These calculated values have been blurred a little, so none is exact.

Within the approximate r2SCAN+rVV10 with HSE06 band edges approximation, the VBO (SrTiN2 − SrSnO3) for the tetragonal SrTiN2 (001)/orthorhombic strontium stannate (010) heterojunction takes the value 2.03 eV.
In this work, the binding energy (energy cost of separating the pair) for neutral pair from neutral constituents for Ni at an interstitial site adjacent to an As substitutional in Si (remark: As_Si–Ni_i(0) is lower with its parts further apart) at the approximate HSE06 level is about -0.47 eV.
Result for the S–vacancy pair moving on the O sublattice in hexagonal La2O3 (No. 164, q=0) (remark: At the highest saddle the closed shell isn't the lowest electronic state; In r2SCAN a state with 2 unpaired electrons is lower at the lowest form or the saddle, and no path was calculated in it), approximate HSE06 level, maximum saddle-point energy of jumps in which the solute moves: 3.25 eV.
The entry for In on Ge's site next to P on Ge's site in diamond-cubic Ge (Fd-3m) records the approximate HSE06 binding energy (energy cost of separating the pair) for neutral pair from neutral constituents as 1.53 eV.
In approximate r2SCAN+rVV10, the Wad (unrelaxed) associated with a cobalt disilicide (110) contact to single-layer molybdenum ditelluride is about 1.0 J m⁻².
Within approximate r2SCAN (VASP, relaxed, force limit: 0.01), the impurity segregation energy from the bulk for substitutional As on Si site 1 (3 Ti and 3 Si neighbors) in layer 1 of the a-Ti0.50Si0.50/Si interface (sample 11) comes to -0.86 eV.
Note that the approximate r2SCAN segregation energy per defect for a Σ19(331) grain boundary in Ir with its roomy atom taken out is about -1.48 eV.
As for crystalline TiW on an a-HfO2 substrate, interfacial oxygen 2 nm⁻² (remark: a learned potential made the glass), the W_sep (unrelaxed) with approximate r2SCAN comes out at about 2.9 J m⁻².
The approximate r2SCAN result for the diffusional activation energy of the Mg–vacancy pair moving on the Ta sublattice in bcc Ta (No. 229) is 3.54 eV.
When N in place of Ge or Si at the interface of Ge on Si(001) (1.69×10¹⁴ per cm²) (remark: another sort of site lies lower) is treated with approximate r2SCAN, the energy change on moving from the main interface site to an interstitial site in the bulk of silicon is about -0.21 eV.
The short answer is that the approximate r2SCAN diffusional activation energy for the Ni–vacancy pair moving on the Pt sublattice in Pt is about 1.58 eV.
For the interface of Al0.4375Ga0.5625As0.8125Sb0.1875 with In0.3125Al0.125Ga0.5625As on a (001) InP substrate, we find the approximate HSE06+SOC CBO (In0.3125Al0.125Ga0.5625As − Al0.4375Ga0.5625As0.8125Sb0.1875) to be about -0.26 eV.
Density functional theory with approximate r2SCAN puts the W_sep (unrelaxed) for NbSc on an a-Al2O3 substrate (remark: a learned potential made the glass) at about 4.17 J m⁻².
Our approximate r2SCAN+rVV10 with HSE06 band edges estimate of the VBO (Sb2Te3 − MoTe2) for monolayer molybdenum ditelluride stacked on monolayer antimony telluride (remark: this method failed a lab check: barrier for holes) is -0.1 eV.
